# ML estimates for possibly hypothetical materials

## Ti4NiS8 [R-3m]
ML-DFT-HSE06 results
estimated band gap: 0.00 eV